Machine-learning estimates, not calculations

ML-r²SCAN+rVV10 gives a L12 ScRh3(110)/cubic Na2S(111) stack (remark: this method failed a lab check: work of separation) an ideal work of separation (W_sep) of 1.19 J m-2. ML-r²SCAN+rVV10 predicts that Pt(001) on CoSi(110) (FeSi structure) (remark: this method has passed no lab check, and failed one on pairs that react) has a separation work of 4.2 J m-2. ML-r²SCAN+rVV10 predicts that the Y(0001)/B2O3(01−11) interface (remark: this method failed a lab check: a work of adhesion's change between two substrates) has a separation work of 1.12 J m-2. ML-r²SCAN+rVV10 predicts that a hexagonal NiSb(0001)/cubic Ir(110) stack has an ideal work of separation (W_sep) of 4.43 J m-2. ML-r²SCAN+rVV10 predicts that a tetragonal SnF4(001)/cubic NaBr(100) stack has an ideal work of separation (W_sep) of 0.26 J m-2. ML-r²SCAN+rVV10 predicts that a cubic GaN(100)/cubic SnF3(100) stack has an ideal work of separation (W_sep) of 2.51 J m-2. ML-r²SCAN+rVV10 predicts that Fd-3m MgRh2O4(110) on P21/c SrBiO3(10-1) has an ideal work of separation (W_sep) of 2.61 J m-2. ML-r²SCAN+rVV10 predicts that a tetragonal CuMnAs(001)/WC-type ZrTe(10-10) stack has an ideal work of separation (W_sep) of 1.5 J m-2. ML-r²SCAN+rVV10 predicts that Fm-3m Pt(111) on P-4m2 HgCdTe2(100) [zincblende (110)] (remark: this method failed a lab check: work of separation) has an ideal work of separation (W_sep) of 1.65 J m-2. ML-r²SCAN+rVV10 predicts that a trigonal Co2AlSi2(11-20)/Pu2C3-type Y2C3(110) stack has an ideal work of separation (W_sep) of 2.44 J m-2. ML-r²SCAN+rVV10 gives a hexagonal Ho(0001)/cubic TiN(100) stack an ideal work of separation (W_sep) of 2.45 J m-2. ML-r²SCAN+rVV10 predicts that a cubic Nb3Sn(110)/rhombohedral Sr3P2O8(01-12) stack (remark: this method failed a lab check: work of separation) has an ideal work of separation (W_sep) of 1.51 J m-2. ML-r²SCAN+rVV10 gives a cubic ScPd3(100)/pyrite-type PdAs2(110) stack an ideal work of separation (W_sep) of 2.54 J m-2. ML-r²SCAN+rVV10 gives an α2-Ti3Al(20-21)/hexagonal Ho(10-10) stack an ideal work of separation (W_sep) of 2.87 J m-2. ML-r²SCAN+rVV10 gives an orthorhombic Ti3B4(001)/tetragonal V3B2(110) stack an ideal work of separation (W_sep) of 4.02 J m-2. ML-r²SCAN+rVV10 predicts that the In(101)/NbC(110) interface (remark: this method has passed no lab check, and failed one on pairs that react) has a separation work of 2.32 J m-2. ML-r²SCAN+rVV10 gives a hexagonal TiB2(10-12)/A15 Cr3Si(110) stack an ideal work of separation (W_sep) of 5.36 J m-2. ML-r²SCAN+rVV10 predicts that a cubic TiIr3(111)/kagome CoSn(20-21) stack has an ideal work of separation (W_sep) of 3.81 J m-2. ML-r²SCAN+rVV10 predicts that I-42d CuBSe2(101) on Pm-3m SrTiO3(110) has an ideal work of separation (W_sep) of 0.96 J m-2. ML-r²SCAN+rVV10 predicts that a cubic TmMg(110)/CsCl-type TmTl(110) stack has an ideal work of separation (W_sep) of 2.3 J m-2. ML-r²SCAN+rVV10 gives a trigonal Co2AlSi2(0001)/orthorhombic BaSi2O5(100) stack (remark: this method failed a lab check: work of separation) an ideal work of separation (W_sep) of 0.29 J m-2. ML-r²SCAN+rVV10 predicts that a palmierite-type Ba3V2O8(0001)/trigonal BeF2(10-10) stack has an ideal work of separation (W_sep) of 0.49 J m-2. ML-r²SCAN+rVV10 predicts that I4/mmm Na2HgO2(001) on F-43m CuBr(110) has an ideal work of separation (W_sep) of 0.21 J m-2. ML-r²SCAN+rVV10 predicts that F-43m ScAuSn(100) on P42/mnm SnO2(110) has an ideal work of separation (W_sep) of 1.87 J m-2.